Surrogate-model predictions

cubic Fe (110)/AlB2-type YSi2 (10-10) interface / ML-predicted r2SCAN+rVV10 / work of separation W_sep 3.43 J m-2
Fm-3m Pd(110) on I-42d AgAlSe2(101) / ML-predicted r2SCAN+rVV10 (remark: this method failed a lab check: work of separation) / work of separation W_sep 2.16 J m-2
hexagonal Mg (0001)/cubic Cs2TeBr6 (111) interface / ML-predicted r2SCAN+rVV10 (remark: this method failed a lab check: work of separation) / work of separation W_sep 0.59 J m-2
Im-3m Cr(100) on P-3m1 Ag2F(10-10) / ML-predicted r2SCAN+rVV10 / work of separation W_sep 2.88 J m-2
hexagonal Ru (10-10)/cubic HfPdSn (100) interface / ML-predicted r2SCAN+rVV10 (remark: this method failed a lab check: work of separation) / work of separation W_sep 4.19 J m-2
R-3m RbTmO2(10-11) on Immm Sr2PdO3(001) / ML-predicted r2SCAN+rVV10 / work of separation W_sep 0.47 J m-2
R-3m Pt2Te3(0001) on Pm-3m PrB6(111) / ML-predicted r2SCAN+rVV10 / work of separation W_sep 0.56 J m-2
tetragonal BaNb4O6 (001)/cubic SrO (100) interface / ML-predicted r2SCAN+rVV10 (remark: this method failed a lab check: work of separation) / work of separation W_sep 1.07 J m-2
rock-salt KI (110)/tetragonal AlInP2 (100) [zincblende (110)] interface / ML-predicted r2SCAN+rVV10 / work of separation W_sep 0.35 J m-2
tetragonal Cu2HgSiTe4 (110)/cubic InP (110) interface / ML-predicted r2SCAN+rVV10 / work of separation W_sep 0.83 J m-2
bcc Na (111)/orthorhombic K2PtS2 (001) interface / ML-predicted r2SCAN+rVV10 (remark: this method failed a lab check: work of separation) / work of separation W_sep 0.5 J m-2
orthorhombic Pt3Ge2 (001)/tetragonal ZrO2 (101) interface / ML-predicted r2SCAN+rVV10 (remark: this method failed a lab check: work of separation) / work of separation W_sep 0.65 J m-2